Formula	Symmetry	Case	Method	Remark	Result
monoclinic SrHg₂O₂Cl₂	No. 14	N_{O} center	ML-HSE06 hybrid DFT	further charges may be stable	(0/-1) level relative to the valence band maximum 1.81 eV
orthorhombic Sc₃Ir₄Li	No. 47	(001) face	ML-r2SCAN meta-GGA	-	WF 3.81 eV
orthorhombic Li₂TiSO₆	No. 34	(100) face	an ML model of the study of adsorption in HSE06 (starting from r²SCAN's structures)	-	HSE06 adsorption energy of NH₃ -1.13 eV
BSn	R-3m	-	ML-r²SCAN+rVV10	-	predicted energy gap 0.00 eV
SrLa6SO13	Pmna	at 300 K	ML-r2SCAN meta-GGA	-	lattice thermal conductivity κl in the absence of isotopic disorder 1.89 W m-1 K-1
hexagonal Zr₂Al₃P₄	No. 194	(0001) face	an ML model of the study of adsorption in HSE06 (starting from r²SCAN's structures)	-	E_ads(Cl) from HSE06 -1.75 eV
MoOs on an a-SiO₂ substrate	-	-	ML-r2SCAN meta-GGA	a learned potential made the glass	unrelaxed work of separation 1.57 J/m²
orthorhombic CsY₂AgSe₄	No. 63	-	ML-r²SCAN+rVV10	-	predicted energy gap 1.48 eV
C13H17NOS	P-1	-	ML-HSE06 hybrid DFT	-	predicted energy gap 4.15 eV
C5H10N2S5	P21	-	ML-r2SCAN meta-GGA	-	mh 7.0 m_0
tetragonal Sr₆In₄FeN₉	No. 121	Mg_{In} center	an ML model of the study of a defect (r²SCAN, against HSE06's band edges)	further charges may be stable	defect formation energy E_f (EF at midgap, most favorable chemical potentials) 0.68 eV
orthorhombic Ce₃EuO₄Br₄	No. 25	-	ML-r²SCAN+U	-	predicted energy gap 0.00 eV
tetragonal Ca₅Bi₃F	No. 140	Se_{F} center	ML-HSE06 hybrid DFT	further charges may be stable	(0/-1) level relative to the valence band maximum 0.00 eV
VB₂/SiGe(001)	-	-	ML-r2SCAN meta-GGA	-	interfacial energy γ 1.77 J/m²
hexagonal VTiInC	No. 187	-	ML-r2SCAN meta-GGA	-	predicted energy gap 0.00 eV
hexagonal hafnium (Hf)	No. 194	dilute Co solute	ML-r2SCAN meta-GGA	-	enthalpy of dissolution of the solute from its elemental form 1.07 eV
monoclinic BaCdAlF₇	No. 13	-	ML-r2SCAN meta-GGA	without LO-TO splitting	top zone-centre optical mode 659 cm-1
monoclinic Si₅As₂	No. 12	(110) face	ML-DFT-LDA	-	E_surf 1.11 J/m²
junction between In₀.₅Al₀.₅As₀.₈₇₅P₀.₁₂₅ and InₓGa₁₋ₓAs (x = 0.8125), pseudomorphic on InP(001)	-	-	ML-HSE06 with spin–orbit coupling	this method failed a lab check	conduction band offset (In₀.₈₁₂₅Ga₀.₁₈₇₅As relative to In₀.₅Al₀.₅As₀.₈₇₅P₀.₁₂₅) -0.71 eV
tetragonal ZnGa₂GeN₄	No. 121	Tm_{Zn} center	ML-r²SCAN with HSE06 band edges	further charges may be stable; 4f levels left out	(+1/0) level relative to the valence band maximum 3.04 eV
junction between In₀.₁₈₇₅Ga₀.₈₁₂₅As₀.₃₇₅Sb₀.₆₂₅ and GaP₁₋ₓSbₓ (x = 0.375), pseudomorphic on InP(001)	-	-	ML-HSE06 with spin–orbit coupling	this method failed a lab check	valence band offset (In₀.₁₈₇₅Ga₀.₈₁₂₅As₀.₃₇₅Sb₀.₆₂₅ relative to GaP₀.₆₂₅Sb₀.₃₇₅) 0.27 eV
monoclinic Gd₂TeO₆	No. 14	-	ML-r²SCAN+U	-	bulk modulus B 109 GPa
cubic Au₃Pb	No. 221	-	ML-r2SCAN meta-GGA	-	ωp 6.60 eV
CsFe2F6	Pnma	-	ML-r²SCAN+U and HSE06	-	electronic part of the relative permittivity (εel) 2.44
Si0.125Ge0.875/In0.1875Al0.8125As0.4375P0.5625 on Ge(110)	-	-	ML-HSE06 with spin–orbit coupling	this method failed a lab check	conduction band offset (In₀.₁₈₇₅Al₀.₈₁₂₅As₀.₄₃₇₅P₀.₅₆₂₅ relative to Si₀.₁₂₅Ge₀.₈₇₅) 0.02 eV
a-Y–Si–Sc–O–N (27.5 at.% Y, 11.7 at.% Si, 2.5 at.% Sc, 37.9 at.% O and 20.4 at.% N)	-	-	an ML model of a learned potential	-	mass density ρm 4.57 g/cm³
LaScO₃(010) (orthorhombic perovskite type) covered by CuZn(110)	-	-	ML-r²SCAN+rVV10 with HSE06 band edges	-	φBn 3.01 eV
I-42d ZnGeAs2(110) on Fm-3m SrO(100)	-	-	ML-r²SCAN+rVV10 with HSE06 band edges	-	valence band offset (ZnGeAs₂ relative to SrO) 1.45 eV
monoclinic B₄C(010) covered by orthorhombic LiC(011), fit 2	-	-	ML-r²SCAN+rVV10	this method failed a lab check	work of separation 2.25 J/m²
Be3Rh2Cl12	P622	(0001) surface	ML-r2SCAN meta-GGA	-	ionisation energy 7.25 eV
triclinic YMo₁₆O₄₄	No. 1	-	ML-r²SCAN+U	-	bulk modulus B 40.1 GPa
Hf2InC	P63/mmc	C migration by the vacancy mechanism, path: the easiest	ML-r²SCAN on a learned potential's paths	-	migration barrier 3.70 eV